Learned estimates of DFT results for possibly hypothetical materials (not first-principles results):

When Ra3CaNi2W2O12 (P1) is calculated with ML-r2SCAN+U shifted to the HSE06 gap, the Abbe number is 27.1. We ran ML-r2SCAN+rVV10 shifted to the HSE06 gap on C22Li16Cd3N30S6 (#2) and found that its Abbe number is 26.9. When β-AgCuPO4 is calculated with ML-r2SCAN shifted to the HSE06 gap, the Abbe number is 13.3. We ran ML-r2SCAN+rVV10 shifted to the HSE06 gap on Ca(NH3)2Cl2 (#12) and found that its Abbe number is 51.5. We ran ML-r2SCAN shifted to the HSE06 gap on CsTlZnF6 (#74) and found that its Abbe number is 37.6. When Si20H34N4O8 (#2) is calculated with ML-r2SCAN+rVV10 shifted to the HSE06 gap, the Abbe number is 31.1. We ran ML-r2SCAN shifted to the HSE06 gap on Li8RhO6 (R-3) and found that its Abbe number is 11.2. We ran ML-r2SCAN+rVV10 shifted to the HSE06 gap on C13H9IrAs2O6 (#2) and found that its Abbe number is 15.5. When Na2SrMgBr6 (#19) is calculated with ML-r2SCAN shifted to the HSE06 gap+SOC, the Abbe number is 33.2. When Sr7In3Hg4O9F13 (P21/c) is calculated with ML-r2SCAN shifted to the HSE06 gap+SOC, the Abbe number is 23.1. We ran ML-r2SCAN+rVV10 shifted to the HSE06 gap on C14H13CuN3OSe (#2) and found that its Abbe number is 14.4. When Li3ZnH5 (I4/mcm) is calculated with ML-r2SCAN shifted to the HSE06 gap, the Abbe number is 23.3. We ran ML-r2SCAN shifted to the HSE06 gap on Na6ScAl5As4H4O24 (#5) and found that its Abbe number is 61.5. We ran ML-r2SCAN+rVV10 shifted to the HSE06 gap on Na2SrTl2Ge3Br12 (P21/m) and found that its Abbe number is 11.7. We ran ML-r2SCAN+U shifted to the HSE06 gap on Ca2AlS3F (P4/nmm) and found that its Abbe number is 23.8. We ran ML-r2SCAN shifted to the HSE06 gap on Lu2GeO5 (#15) and found that its Abbe number is 53.3. We ran ML-r2SCAN shifted to the HSE06 gap on FrRb(ClO4)2 (#19) and found that its Abbe number is 77. When K2Bi2Sb8Br2O15 (#81) is calculated with ML-r2SCAN shifted to the HSE06 gap, the Abbe number is 15.4. When ScNbO4 (P2/c) is calculated with ML-r2SCAN shifted to the HSE06 gap, the Abbe number is 30.5. We ran ML-r2SCAN shifted to the HSE06 gap on CsRb2SeF (Pna21) and found that its Abbe number is 13.7. When Ge2MoO7 (P1) is calculated with ML-r2SCAN shifted to the HSE06 gap, the Abbe number is 21.9. When In3PaP2N8 (#167) is calculated with ML-r2SCAN shifted to the HSE06 gap, the Abbe number is 16.4. When Li2Fe2NiBiF13 (#6) is calculated with ML-r2SCAN+U shifted to the HSE06 gap, the Abbe number is 34.9. We ran ML-r2SCAN shifted to the HSE06 gap on Ra2ICl3 (#20) and found that its Abbe number is 36.8. When C15F17NO (#4) is calculated with ML-r2SCAN+rVV10 shifted to the HSE06 gap, the Abbe number is 27.8. When RbScF4 (#63) is calculated with ML-r2SCAN shifted to the HSE06 gap, the Abbe number is 87. When C10H15FeClOP (#2) is calculated with ML-r2SCAN+rVV10 shifted to the HSE06 gap, the Abbe number is 31.6. We ran ML-r2SCAN+U shifted to the HSE06 gap on BaZnMgF6 (P312) and found that its Abbe number is 101. We ran ML-r2SCAN+rVV10 shifted to the HSE06 gap on (H3O)UO2(HSeO3)(SeO4) (P21/c) and found that its Abbe number is 37.8. We ran ML-r2SCAN+rVV10 shifted to the HSE06 gap on C8H20S2Zn2 (#186) and found that its Abbe number is 41.3. We ran ML-r2SCAN shifted to the HSE06 gap+SOC on CsSi(SO4)2 (#1) and found that its Abbe number is 70. We ran ML-r2SCAN+rVV10 shifted to the HSE06 gap on V2GeCl6 (P-31m) and found that its Abbe number is 17.5.